Estimates, from a fitted model

For each compound: ML-estimated band gap [eV]; ML-estimated volume per atom [Å³]; ML-estimated formation enthalpy [eV/atom]
Cs2Hf0.95Re0.05I6 = 2.2 44 -1.4
KSrPSe4 (Pnma) = 2.7 30 -1.2
Na2ZnSi2S6 = 3.7 22 -1.1
NaPS2 = 2.6 22 -0.72
Te0.15Sb0.85MnO3 = 2.7 12.9 -1.8
Ba3P3H7O14 = 7.1 12.0 -2.3
Y0.97Ce0.03PO4 = 8.4 12.0 -3.4
Zn0.998Pr0.002O = 3.3 12.1 -1.8
KP(HS2)2 (I-42d) = 3.8 21 -0.60
Cs6Co2Ag3As5 = 0.9 33 -0.41
SbAl2Se4 (P4/nnc) = 2.0 27 -0.80
Sr1.48Cd0.52SiSe4 = 2.8 27 -1.4
La3CrTe6Cl3 = 0.54 29 -1.6
AgAl0.6In0.4Te2 = 1.6 31 -0.38
Sb7O5Br11 = 2.9 27 -1.0
Li5Gd(CrO4)4 = 2.3 12.8 -2.2
BeHKO8Si3 = 7.7 12.2 -2.9
In1.9Bi0.1O3 = 3.6 12.9 -1.9
CuGa5S8 = 2.6 20 -0.9
Sr(GaSe2)2 (Cccm) = 2.9 27 -1.2
Ba4CaTa2CuO11 = 2.6 14.4 -3.1
Cu2SiBi2Se2Cl6 = 1.7 25 -0.9
BaTa2As2O11 = 3.8 15.0 -2.5